Output of a DFT surrogate for known or invented materials (not calculations).

1. La2Sc2As2Pt3Au3 (space group Fmmm): ML-r2SCAN meta-GGA rigidity modulus 36.7 GPa
2. Te17Tl12 (space group P1), interstitial H: an ML model of the study of a defect (r2SCAN+rVV10, against HSE06's band edges) (remark: further charges may be stable) E_f(defect) at E_F = (E_V + E_C)/2 for the most favorable chemical potentials 1.02 eV